Learned estimates of DFT results for possibly hypothetical materials (not first-principles results)

| formula | functional | ideal work of separation (unrelaxed) [J/m2] |
|---|---|---|
| 1L PbI2 in contact with 1T-TaSe2 | ML-r²SCAN+rVV10 | 0.21 |
| monolayer ZrNCl on NiTe2 | ML-r²SCAN+rVV10 | 0.22 |
| monolayer GaSe on ZrSiSe | ML-r²SCAN+rVV10 | 0.26 |
| 1L PbI2 in contact with RhTe2 | ML-r²SCAN+rVV10 | 0.21 |
| 1L InSe in contact with Hf(0001) | ML-r²SCAN+rVV10 | 4.65 |
| 1L SnSe in contact with TaSe2 | ML-r²SCAN+rVV10 | 0.42 |
| 1L ZrNCl in contact with NiSi2(110) | ML-r²SCAN+rVV10 | 0.28 |
| 1L WSSe (Se side down) in contact with Mg(10-10) | ML-r²SCAN+rVV10 | 0.43 |
| 1L Bi2Se3 in contact with NiSi2(110) | ML-r²SCAN+rVV10 | 0.42 |
| 1L Bi2Se3 in contact with Sb(01-12) | ML-r²SCAN+rVV10 | 0.34 |
| 1L PtTe2 in contact with Td-WTe2 | ML-r²SCAN+rVV10 | 0.27 |
| 1L GaTe in contact with Ti(11-20) | ML-r²SCAN+rVV10 | 4.62 |
| monolayer α-In2Se3 (tetrahedral In down) on In(001) | ML-r²SCAN+rVV10 | 0.29 |
| monolayer GaS on Y(0001) | ML-r²SCAN+rVV10 | 5.50 |
| 1L PdSe2 in contact with Ti(11-20) | ML-r²SCAN+rVV10 | 6.77 |
| monolayer SnO on TaN(100) | ML-r²SCAN+rVV10 | 1.64 |
| 1L PdSe2 in contact with Hf(0001) | ML-r²SCAN+rVV10 | 5.46 |
| 1L BiOBr in contact with Pb(111) | ML-r²SCAN+rVV10 | 0.31 |
| 1L WSSe (Se side down) in contact with NiSi2(111) | ML-r²SCAN+rVV10 | 0.36 |
| 1L PdS2 in contact with Ni(100) | ML-r²SCAN+rVV10 | 2.70 |
| 1L MoSSe (S side down) in contact with Pb(100) | ML-r²SCAN+rVV10 | 0.42 |
| 1L SnS2 in contact with graphite | ML-r²SCAN+rVV10 | 0.28 |
| 1L PtTe2 in contact with NbN(100) | ML-r²SCAN+rVV10 | 1.33 |
| 1L antimonene in contact with IrO2(110) | ML-r²SCAN+rVV10 | 2.43 |